A fitted model's guesses for materials that may not exist (not simulated directly).

BaNbSbO6 (P-31c, No. 163), W dopant on a Nb site (W_Nb) | ML-hybrid DFT (HSE06) (remark: further charges may be stable) | acceptor ionization energy (−/0): 4.01 eV
FePt4 (R-3m) | ML-PBEsol with spin–orbit coupling | electrical resistivity at 300 K: 10.2 μΩ·cm
BaAlTiN3 (P21, No. 4), (001) facet | ML-DFT (r2SCAN) | ionisation energy: 3.02 eV
InGaSb (In content 37.5%)/InAlP (In content 75%) on a (001) In0.75Ga0.25As substrate | ML-HSE06 with spin–orbit coupling (remark: this method failed a lab check) | CBO (In0.75Al0.25P relative to In0.375Ga0.625Sb): -0.07 eV
Ga (P63/mmc, No. 194), dilute Si solute | ML-DFT (r2SCAN) | enthalpy of dissolution of the solute from its elemental form: 0.74 eV
Ca7Mg8Al15Ni7Ag (P312, No. 149) | ML-DFT (r2SCAN) | plasma frequency ωp: 3.60 eV
BeAl2SiO6 (P42/nmc, No. 137) | ML-r2SCAN, averaged at 300 K, over all directions | mean hole effective mass mh*: 2.24 m_0
glassy strontium silicon oxide (Si/(Sr+Si) = 0.39) | ML-DFT (r2SCAN) (remark: a learned potential made the glass) | estimated Eg including tail states: 3.98 eV
Yb3Co2H8F4 (Cmmm, No. 65) | ML-DFT (r2SCAN) | estimated bandgap: 0.00 eV
KYO2 (R-3m, No. 166) | ML-r2SCAN+rVV10 | conduction-band effective mass: 0.71 m_0
Li2CrO2 (R-3) | ML-DFT (r2SCAN) | conduction-band effective mass: 3.2 m_0
glassy silicon aluminum zinc oxide (Al/(Si+Al+Zn) = 0.3, Zn/(Si+Al+Zn) = 0.21) | ML-r2SCAN+rVV10 (remark: a learned potential made the glass) | volumetric mass density: 2.96 g/cm^3
amorphous Te89Si11 oxynitride with 35% N | ML-r2SCAN with HSE06's shift (remark: a learned potential made the glass; this method failed a lab check) | estimated E_Tauc: 2.78 eV
KAgHgGeS4 (I-4, No. 82), Ag diffusion via vacancies, ion charge: 2, path: the easiest | ML-HSE06 on a learned potential's paths | Em: 0.71 eV
Zr6TaIn4NiPd4Pt6 (P-1) | ML-DFT (r2SCAN) | formation energy from the elements: -0.85 eV/atom
Be3W–a-HfO2 interface | ML-DFT (r2SCAN) (remark: a learned potential made the glass; this method failed a lab check) | effective work function: 3.66 eV